A machine-learned model estimated all of the following values to approximate the stated functional; they are not calculations or measurements. Some random noise has been added.

Property: relaxed separation work (lower of the values for leaving the impurity on the film or on the substrate); system: the interface between Ca(001) and Hf-ended HfB2(0001) (aluminium diboride structure) containing 8.6 atoms/nm² of S (remark: not checked against measurements); surrogate r2SCAN value: about 1.8 J/m2.
We consider the Nb(110)/tugarinovite-type MoO2(010) interface after the addition of P at 1/3 monolayer coverage (remark: this method has passed no lab check, and failed one on pairs that react), for which the surrogate r2SCAN+rVV10 relaxed work of adhesion is 3.1 J/m2.
Surrogate r2SCAN+rVV10 puts the work of separation after relaxation for RuAl(110) in contact with TiC(001) (rock salt structure) across an interface containing 8.0 atoms of H per square nanometre (remark: this method has passed no lab check, and failed one on pairs that react) at about 1.50 J/m2.
The surrogate r2SCAN+rVV10 data give the work of separation (relaxed separated slabs minus the joined interface, per unit area, with the impurity on its preferred side) for the interface between TiAl(101) and TaN-ended Ta2N(11-21) (ε-Fe2N structure) containing 8.8e14 Al atoms per square centimetre (remark: this method has passed no lab check, and failed one on pairs that react) as 3.0 J/m².
The interfacial work of separation that surrogate r2SCAN+rVV10 assigns to Sn(100) deposited over a sheet density of 8.9e14 N atoms per cm² on HfN(001) (rock salt structure) (remark: this method has passed no lab check, and failed one on pairs that react) is 1.84 J/m².
Entry for NiAl(110) on CrB-type VB(101) with H at a coverage of 0.75 ML where the two meet (remark: not checked against measurements): surrogate r2SCAN relaxed film-substrate work of separation = about 1.3 J/m².
